According to ML-r2SCAN, PtGaSn (111) (space group F-43m, No. 216) has an E_ads(F) from r2SCAN of -0.80 eV.
According to ML-BEEF-vdW, on RPBE's structures, VMg (010) (space group Cmmm, No. 65) has a N adsorption energy (BEEF-vdW) of -0.92 eV.
According to an ML model of the study of adsorption in HSE06+D4 (starting from r2SCAN's structures), LuZrN2 (10-11) (space group R-3m, No. 166) has a HSE06-D4 Ead of H of -1.26 eV.
According to an ML model of the study of adsorption in HSE06 (starting from r2SCAN's structures), BiPdSe (100) (space group P213, No. 198) has an E_ads of CO (HSE06) of -0.49 eV.
At the ML-r2SCAN level, La3MoO7 (11-21) (space group P-6, No. 174) shows a CO adsorption energy (r2SCAN) of -0.59 eV.
At the ML-RPBE level, Na2NiMgSb2 (102) (space group I-42d, No. 122) shows a RPBE adsorption energy of Cl of -1.58 eV.
According to ML-r2SCAN, TaFe2B2 (120) (space group Pmc21, No. 26) has an E_ads(S) from r2SCAN of -2.73 eV.
At the ML-RPBE level, ScNiIr (101) (space group Imma, No. 74) shows a RPBE adsorption energy of N of -0.81 eV.
According to ML-RPBE, CaZr48Fe2Ni14Pb7 (010) (space group Immm, No. 71) has a RPBE adsorption energy of H of -0.96 eV.
According to an ML model of the study of adsorption in HSE06+D4 (starting from r2SCAN's structures), Mg9Sc6Ga5Rh10 (111) (space group Fd-3m, No. 227) has an energy of adsorption of OH from the D4-corrected HSE06 hybrid functional of -2.19 eV.
At the ML-BEEF-vdW, on RPBE's structures level, the (010) surface of InGa2P3 (space group Cc) shows a H adsorption energy (BEEF-vdW) of 0.30 eV.
At the ML-RPBE level, Cu2IrRuO6 (11-20) (space group R3c, No. 161) shows an OH adsorption energy (RPBE) of 0.07 eV.
According to an ML model of the study of adsorption in HSE06 (starting from r2SCAN+rVV10's structures), Os4ZnGa6Si (10-1) (space group P2, No. 3) has an E_ads(H) from HSE06 of -0.81 eV.
At the ML-RPBE level, Ho5Au2Sb (312) (space group I4/mcm, No. 140) shows a RPBE adsorption energy of N of -2.51 eV.
According to ML-RPBE, Sr2AgZn7 (017) (space group Amm2, No. 38) has an OH adsorption energy (RPBE) of -1.16 eV.